ML estimates for real and hypothetical materials

Crystal; Symmetry; System; Functional; Remark; Result
amorphous Al38As13Te33Se16; -; -; ML-r2SCAN with HSE06's shift; "a learned potential made the glass; this method failed a lab check"; estimated Tauc bandgap E_g 1.59 eV
TmNi4In; Pnnm; -; ML-r²SCAN; -; E_f -0.36 eV atom⁻¹
ReSi on AlGaN2(000-1); -; -; ML-r2SCAN with HSE06 band edges; this method failed a lab check; Schottky barrier Φ_n 0.69 eV
CaLaAuSn; F-43m; neutral Au monovacancy, gold chemical potential at its upper limit; ML-r²SCAN; -; E_form 1.25 eV